Rough figures, taken from calculations and perturbed at random.

At the approximate r2SCAN meta-GGA level, the metastable double donor level (+2/+1) above Ev for the H-H pair (H_i–H_i) in zircon-type HfSiO4 is about 4.9 eV.
We report the approximate r2SCAN meta-GGA acceptor level (0/−1) above Ev for the Li-H pair (Li_Ga–H_i) in beta-Ga2O3 (C2/m, monoclinic) as about 0.4 eV.
Applied to Ga-vacancy-assisted migration of Ga-site B in Ga2O3 (C2/m, monoclinic, β-phase, q=-3), approximate r2SCAN meta-GGA gives the energy of the highest saddle point for an impurity jump as about 2.15 eV.
Here the work of separation W_sep without relaxation for the HfO2/crystalline V3Zr interface, interfacial oxygen 2 nm⁻² (remark: a learned potential made the glass) is given by approximate r2SCAN meta-GGA as 3.27 J/m^2.
The approximate HSE06+SOC data give the valence band step from Si0.8125Ge0.09375Sn0.09375 to Si for Si/Si0.8125Ge0.09375Sn0.09375 on Si(001) as about -0.41 eV.
